Output of a DFT surrogate for materials that may not exist (not first-principles results):

We ran ML-r²SCAN on Zn3FeGe4Mo8 [P4/mmm] and found that its average volume per atom is 14.6 Å3/atom.
When Ag3Mg5 [P63/mcm] is calculated with ML-r²SCAN, the average volume per atom is 19.4 Å3/atom.